crystal & space group & case & functional & tunnelling percent of conductivity \\
\hline
Sr₃MnSb₂S₉ & C2/c & at 300 K & ML-r²SCAN+U & 38.1 \\
Ti2VO6 & P42/mnm & at 300 K & ML-r²SCAN+U & 23.6 \\
Na₂GeS₃ & Imm2 & at 300 K & ML-r2SCAN & 10.7 \\
NaBa3SbO6 & R-3c & at 300 K & ML-r2SCAN & 7.0 \\
Ca₃UP₄ & P2/c & at 300 K & ML-r2SCAN & 2.4 \\
Zr₃Rh₄Sb₄ & I-42m & at 300 K & ML-r2SCAN & 1.8 \\
La3AuS6 & R-3 & at 300 K & ML-r2SCAN & 7.8 \\
Na₄HfZrO₆ & R-3 & at 300 K & ML-r2SCAN & 9.1 \\
chalcopyrite BeGeP₂ & - & at 300 K & ML-r²SCAN+rVV10 & 0.0 \\
Be₈Cd₃Hg₄Te₁₂S₃ & Imm2 & at 300 K & ML-r²SCAN+rVV10 & 8.0 \\
Bi₂GeO₅ & Cmc2₁ & at 300 K & ML-r2SCAN & 27.4 \\
Cs3BSe3 & P21/c & at 300 K & ML-r²SCAN+rVV10 & 40.6 \\